{"formula": "YAuSn", "sg": "F-43m", "xc": "ML-r2SCAN", "ionic permittivity": 1.75}
{"formula": "BP", "sg": "P42/mnm", "xc": "ML-r2SCAN", "volume [Å³ per atom]": 12.3}
{"formula": "NaIn2VO6", "sg": "P1", "xc": "ML-r2SCAN+U", "longitudinal sound speed [km/s]": 5.60}
{"formula": "KRbAg2Te2", "sg": "P-3m1", "xc": "ML-r2SCAN+SOC", "valence spin splitting coefficient α [eV Å]": 0.0000}